ML-r²SCAN+rVV10 with HSE06 band edges gives Ag(111) on LiNbO3(11−20) (lithium niobate structure) an electron barrier of 0.77 eV.
ML-r²SCAN+rVV10 with HSE06 band edges gives hafnium oxide (210) (polar orthorhombic hafnia type) covered by zinc(0001) an electron barrier of 2.35 eV.
ML-r²SCAN+rVV10 with HSE06 band edges gives Hf-terminated orthorhombic perovskite-structured strontium hafnate (101) covered by antimony(0001) an electron barrier of 3.44 eV.
ML-r²SCAN+rVV10 with HSE06 band edges gives zircon-structured hafnium silicate (100) covered by cobalt aluminide (110) an electron barrier of 2.63 eV.
ML-r²SCAN+rVV10 with HSE06 band edges predicts that rock salt-structured calcium oxide (110) covered by CuAu(101) has an electron barrier of 2.51 eV.
ML-r²SCAN+rVV10 with HSE06 band edges gives V(110) on Sr-ended SrSnO3(010) (orthorhombic perovskite structure) an electron barrier of -0.22 eV.
ML-r²SCAN+rVV10 with HSE06 band edges predicts that Zr-terminated orthorhombic perovskite-structured calcium zirconate (010) covered by tungsten(110) has an electron barrier of 1.89 eV.
ML-r²SCAN+rVV10 with HSE06 band edges predicts that antifluorite-structured lithium oxide (111) covered by nickel(111) has an electron barrier of 5.03 eV.
ML-r²SCAN+rVV10 with HSE06 band edges gives Cr(110) on Hf-ended SrHfO3(010) (orthorhombic perovskite structure) an electron barrier of 1.89 eV.
ML-r²SCAN+rVV10 with HSE06 band edges predicts that silicon carbide (110) (zinc blende type) covered by zinc(0001) has an electron barrier of 0.56 eV.
ML-r²SCAN+rVV10 with HSE06 band edges gives silicon carbide (11$\bar{2}$0) (4H type) covered by beryllium(0001) an electron barrier of 1.38 eV.
ML-r²SCAN+rVV10 with HSE06 band edges predicts that orthorhombic perovskite-structured lanthanum scandate (100) covered by Cu$_{3}$Au(111) has an electron barrier of 2.62 eV.